Estimated by a model fitted to DFT

zinc-blende InP, Mg on the In site beside Ba on the In site by estimated HSE06 (remark: shallow levels aren't counted) -> transition level below conduction band (-1/-2) 0.65 eV
monoclinic HfO2, Mo substituting for Hf in the first coordination shell of C at an interstitial site by ML-predicted HSE06 (remark: shallow levels aren't counted) -> transition level above valence band (-1/-2) 4.06 eV
zinc-blende GaAs, gallium on the arsenic site next to a Hf_Ga substitution by ML-estimated HSE06 -> binding energy associated with Ga_As(-2) + Hf_Ga(+1) → Ga_As–Hf_Ga(-1) 0.91 eV
beta-Ga2O3, nearest-neighbor pair of substitutional Zr on the Ga sublattice and a Sc_Ga substitution by estimated HSE06 -> neutral complex dissociation energy 0.08 eV
4H-SiC in P63mc, nearest-neighbour configuration of B on the C sublattice and interstitial N by surrogate HSE06 -> fixed-charge binding energy for B_C(+1) + N_i(+2) → B_C–N_i(+3) 3.52 eV
cubic Y2O3, Hf on Y's site next to Ni on Y's site by surrogate HSE06 -> binding energy (positive if they attract) (Hf_Y(+1) + Ni_Y(-2) → Hf_Y–Ni_Y(-1)) 0.69 eV
wurtzite ZnO, Mo_Zn-Zn_i pair by ML-predicted HSE06 -> binding energy (positive if they attract) (between neutral defects) 0.19 eV
cubic CeO2, single Mo atom replacing Ce and an empty O lattice site on neighbouring sites by ML-HSE06 -> binding energy for all-neutral constituents 0.61 eV
periclase (MgO), complex of boron substituting for magnesium and zirconium in place of one magnesium atom by ML-HSE06 -> binding energy evaluated at mid-gap 0.01 eV
β-Si3N4 in P63/m, first-neighbour pair formed by one Ge atom in place of a host Si atom and Ga occupying one N site by surrogate HSE06 -> binding energy (positive if they attract) (Fermi level at the conduction band's bottom) -0.72 eV
rhombohedral LaAlO3 in R-3c, complex of Ga substituting for O and a single K atom replacing La at nearest-neighbour separation by ML-predicted HSE06 -> complex binding energy, Ga_O(0) + K_La(-2) → Ga_O–K_La(-2) 0.28 eV
bixbyite In2O3, substitutional W on the In site immediately neighbouring a single Be atom replacing In by ML-predicted HSE06 -> binding energy (positive if they attract) (Fermi level at the conduction band's bottom) 1.45 eV